ML estimates for possibly hypothetical materials:

Task: estimate the ML-r2SCAN+rVV10 result for BaSb2S4 (Cc, no. 9) (temperature: 300 K).
Answer: isotopically pure lattice thermal conductivity 0.66 W/(m K)

Q: What does ML-r²SCAN give for AgPd(SO4)2 (C2/m) (at 300 K)?
A: The isotopically pure lattice thermal conductivity is 1.40 W/(m K).

Task: estimate the ML-r2SCAN+rVV10 result for K2HgGeSe4 (I-42m, no. 121) (temperature: 300 K).
Answer: isotopically pure lattice thermal conductivity 0.90 W/(m K)

Q: What does ML-r²SCAN give for RaGd2O4 (Pnma, no. 62) (temperature: 300 K)?
A: The isotopically pure lattice thermal conductivity is 4.3 W/(m K).

Task: estimate the ML-r2SCAN+U result for CdMnO3 (Pnma, no. 62) (temperature: 300 K).
Answer: isotopically pure lattice thermal conductivity 4.6 W/(m K)

Task: estimate the ML-r2SCAN+rVV10 result for BaLiBiSe3 (P2_1/m, no. 11) (temperature: 300 K).
Answer: isotopically pure lattice thermal conductivity 1.26 W/(m K)

Task: estimate the ML-r2SCAN+rVV10 result for RbNi2GePS7 (Cm, no. 8) (temperature: 300 K).
Answer: isotopically pure lattice thermal conductivity 1.02 W/(m K)

Task: estimate the ML-r2SCAN+rVV10 result for Ba2SnTe3 (P-42_1m, no. 113) (temperature: 300 K).
Answer: isotopically pure lattice thermal conductivity 0.80 W/(m K)

Task: estimate the ML-r²SCAN result for K2NaAlH6 (R-3m, no. 166) (temperature: 300 K).
Answer: isotopically pure lattice thermal conductivity 4.2 W/(m K)

Q: What does ML-r²SCAN give for La3NaBi2Te8 (I-42d, no. 122) (temperature: 300)?
A: The mean lattice thermal conductivity with one isotope of each element at 300 K by the Boltzmann equation in r2SCAN is 0.59 W/(m K).

Task: estimate the ML-r²SCAN result for Mg3SrS4 (I-42m) (at 300 K).
Answer: isotopically pure lattice thermal conductivity 5.2 W/(m K)

Task: estimate the ML-r²SCAN result for SrGa2P2O9 (P2_1/m, no. 11).
Answer: mean lattice thermal conductivity with one isotope of each element at 300 K by the Boltzmann equation in r2SCAN 2.32 W/(m K)

Q: What does ML-r²SCAN give for In2SiO5 (Immm, no. 71) (temperature: 300 K)?
A: The isotopically pure lattice thermal conductivity is 9.0 W/(m K).

Task: estimate the ML-r2SCAN+U result for Zr2VF6 (P4_2/mnm, no. 136) (temperature: 300 K).
Answer: isotopically pure lattice thermal conductivity 5.2 W/(m K)

Task: estimate the ML-r²SCAN result for Rb7LiPb8O12 (P1, no. 1).
Answer: mean lattice thermal conductivity with one isotope of each element at 300 K by the Boltzmann equation in r2SCAN 0.71 W/(m K)

Task: estimate the ML-r2SCAN+U result for FrCsZn2F6 (P6_3/mmc, no. 194) (temperature: 300 K).
Answer: isotopically pure lattice thermal conductivity 1.48 W/(m K)